Source of all values: a machine-learned model estimating the named method's output, not calculations or measurements. Some random noise has been added.

[ML-estimated HSE06] The binding energy (positive if they attract) (between neutral defects) for the Va_Si–Oᵢ center in alpha-quartz SiO₂ (P3₂21) is 4.1 eV.
Modelling S on As's site next to interstitial F in CuAu-I ordered InGaAs2 (P-4m2, an ordered alloy) with ML-estimated HSE06, one finds that the binding energy (positive if they attract) (between neutral defects) is about 1.1 eV.
Turning to beryllium substituting for Si at the interface that Si(110) forms with Rh2Si (remark: an idealized interface), the ML-estimated r2SCAN solute segregation energy (energy with the dopant at its preferred interface site less that with it in the semiconductor) amounts to about -2.0 eV.
For an extra vanadium atom between lattice sites trapped by a vacancy with three B on neighbouring lattice sites in Si (elemental silicon) (remark: all defects neutral), ML-estimated HSE06 gives the binding energy of the added interstitial as 3.8 eV.
Here the pair binding energy (neutral defects, positive means attraction) for an arsenic–zirconium defect pair (AsGe–ZrGe) in germanium (Ge) is given by ML-estimated HSE06 as 1.4 eV.
Applied to the Se3TeV cluster in Ge (remark: all defects neutral), ML-estimated HSE06 gives the overall binding energy as 8.3 eV.
The association energy (neutral pair from neutral constituents, positive if bound) for a S dopant on an O site next to a Ga dopant on a Cu site in copper(I) oxide (Cu2O) (Pn-3m), according to ML-estimated HSE06, is 0.07 eV.
ML-estimated r2SCAN puts the energy of segregation (dopant at the optimal interface site minus dopant in the semiconductor) for sulfur at a site normally held by Si sitting between the Y2C film and the Si(001) surface (remark: an idealized interface) at -5.3 eV.
The ML-estimated HSE06 Eb for neutral defects (energy released on pairing) for an As–Zn defect pair (As_{Si}–Znᵢ) in Si is 0.6 eV.
Modelling the interface between Pb(001) and Pd2Si(10-11) (Fe2P type) containing manganese at a coverage of 1.57 ML (remark: this method has passed no lab check, and failed one on pairs that react) with ML-estimated r2SCAN+rVV10, one finds that the relaxed film-substrate work of separation is about 2.38 J/m².
We consider the Ti0.6Zn0.4O1.6/SiGe(001) interface with copper at an interstitial site (remark: an idealized interface; a learned potential made the glass), for which the ML-estimated r2SCAN interfacial dopant segregation energy is about -1.26 eV.
Our ML-estimated r2SCAN estimate of the separation energy per unit area (after relaxation, impurity kept on the side that minimizes the energy) for the Pd(111)/S-terminated Ti2SC(0001) (211 MAX type) junction incorporating 1.6 atoms/nm² of fluorine (remark: not checked against measurements) is 1.0 J/m².
For a system consisting of a pair made of a vacant B site and a substitutional Mg impurity at the B site in h-BN, the ML-estimated HSE06 binding energy Eb (isolated defects minus complex) for neutral defects is about 3.4 eV.
The entry for an interstitial iron atom at the boundary between Si(111) and a film of Hf5Ge3 (remark: an idealized interface) records the ML-estimated r2SCAN dopant segregation energy (positive if the dopant prefers the semiconductor interior to every interface site) as -2.84 eV.
Within the ML-estimated HSE06 approximation, the pairing energy for neutral pair from neutral constituents (energy released on pairing) for N on Ge's site next to interstitial Cr in diamond-cubic Ge (Fd-3m) takes the value 3.2 eV.
In this work, the segregation energy per atom (most stable interface position minus a position inside the semiconductor) for the Sb/Si(110) interface with substitutional aluminum (remark: an idealized interface) at the ML-estimated r2SCAN level is -0.69 eV.
